an ML model of the study of a defect (r2SCAN+rVV10, against HSE06's band edges, with one trapped carrier's self-interaction removed) gives a Mg dopant on an Y site in Y4Be3O9 (space group R3, No. 146) (remark: further charges may be stable) a defect formation enthalpy at mid-gap EF under the growth conditions most favourable to the defect of 0.2 eV.
ML-r2SCAN meta-GGA predicts that BaMgAuAl2 (space group Imm2, No. 44) has an estimated E_gap of 0.0 eV.
ML-r2SCAN meta-GGA predicts that KScSi3Ir5Rh2(001) (space group P2_1/m, No. 11) has a surface energy per unit area of 0.2 J/m^2.
ML-r2SCAN meta-GGA predicts that amorphous Cu62Hf26Ta12 oxide (remark: a learned potential made the glass) has an ε(0) of 17.
ML-r2SCAN meta-GGA predicts that the Pt3Sb/amorphous SiO2 interface (remark: a learned potential made the glass) has a work of adhesion Wad for rigid separation of 0.0 J/m^2.
ML-r2SCAN+U predicts that AgSiO2 (space group Fddd, No. 70) has a me* of 0.7 m₀.
ML-HSE06 + spin-orbit coupling gives Si0.4375Ge0.5625/Si0.71875Ge0.28125 on Si(001) (remark: this method failed a lab check) a CBM of Si0.71875Ge0.28125 relative to Si0.4375Ge0.5625 of -0.1 eV.
ML-r2SCAN+rVV10 gives non-crystalline Y0.88Zr0.12O0.967N0.395 (remark: a learned potential made the glass) a modulus of elasticity in tension of 110 GPa.